These calculated values have been blurred a little, so none is exact

Crystal & Space group & System & Method & Remark & Result \\
\hline
C & Fd-3m & Li migration by the interstitial mechanism, diamond-cubic, charge +1 & approximate HSE06 & - & migration barrier in all three dimensions 2.12 eV \\
ordered zinc-blende Si0.5Ge0.5 & - & Al_i migration, singly positive & approximate r²SCAN & At the highest saddle the closed shell isn't the lowest electronic state; If the spin changes on the way, to 2 unpaired electrons, the barrier in r2SCAN could be as low as 1.22 eV & migration barrier in all three dimensions 0.8 eV \\
θ-alumina & - & Pd_i migration, net charge 0 & approximate HSE06 & - & barrier to migration in the [0 1 0] direction 0.51 eV \\